Predictions of a model fitted to DFT.

We ran ML-r2SCAN+rVV10 on ScH2Br in R-3m and found that its ab-plane hole mass is 0.14 mₑ. We ran ML-r2SCAN+rVV10 on PbBi2S4 (lead bismuth sulfide) in R-3m and found that its ab-plane hole mass is 0.5 mₑ. When La2VO4(PO4) in I-4m2 is calculated with ML-r2SCAN meta-GGA, the ab-plane hole mass is 3 mₑ. We ran ML-r2SCAN+rVV10 on TlBaSeCl in R-3m and found that its ab-plane hole mass is 1.5 mₑ. We ran ML-r2SCAN+U on Ba3Ta2VO9 in P-3m1 and found that its ab-plane hole mass is 2.4 mₑ. We ran ML-r2SCAN+rVV10 on Ag4TiSe4 (silver titanium selenide) in I-42m and found that its ab-plane hole mass is 1.0 mₑ. When Li14Ba14FrSb9As7 in P-6m2 is calculated with ML-r2SCAN+rVV10, the ab-plane hole mass is 0.8 mₑ. When MgKAl2S4 (magnesium potassium aluminum sulfide) in I-42m is calculated with ML-r2SCAN meta-GGA, the ab-plane hole mass is 2.6 mₑ. We ran ML-r2SCAN+rVV10 on SnIn2Se4 (tin indium selenide) in P-42m and found that its ab-plane hole mass is 0.7 mₑ. We ran ML-r2SCAN+rVV10 on Sr5OS4 in I4 and found that its ab-plane hole mass is 1.3 mₑ. When Hg3Mg6GdRbO11 in R3m is calculated with ML-r2SCAN meta-GGA, the ab-plane hole mass is 1.8 mₑ. We ran ML-r2SCAN+rVV10 on SrCaBe2Cd2As4 in P32 and found that its ab-plane hole mass is 0.4 mₑ. We ran ML-r2SCAN meta-GGA on Sr6CrN5 in P63/mcm and found that its ab-plane hole mass is 17 mₑ. When LiCsPoBr6 in P312 is calculated with ML-r2SCAN+rVV10, the ab-plane hole mass is 12 mₑ. When CeZn2H7 (cerium zinc hydride) in P4_12_12 is calculated with ML-r2SCAN meta-GGA, the ab-plane hole mass is 18 mₑ. We ran ML-r2SCAN meta-GGA on InY9Ge3S21 in R3 and found that its ab-plane hole mass is 3 mₑ.